crystal  space group  method  bulk modulus [GPa]
Sn2SI2  #166  ML-r2SCAN+rVV10  23